Machine-learning estimates for possibly hypothetical materials.

When bilayer SrGeTe3 is calculated with ML-r2SCAN+rVV10 (remark: this method failed a lab check), the work of separation is 0.305 J/m².